Estimated by a model fitted to DFT

* Pnnm FeAs2(001) on P63mc InN(10-10): ML-estimated r2SCAN+rVV10 interfacial work of separation 1.89 J m-2
* film of TaN(10-10) [P-6m2] on cubic SrF<sub>2</sub>(110): ML-estimated r2SCAN+rVV10 (remark: this method failed a lab check: work of separation) interfacial work of separation 0.51 J m-2
* P63/mmc Hf(10-10) on Pbcn W2C(010): ML-estimated r2SCAN+rVV10 interfacial work of separation 5.64 J m-2
* film of antiperovskite Ti<sub>3</sub>InN(111) on bcc Mo(111): ML-estimated r2SCAN+rVV10 interfacial work of separation 3.97 J m-2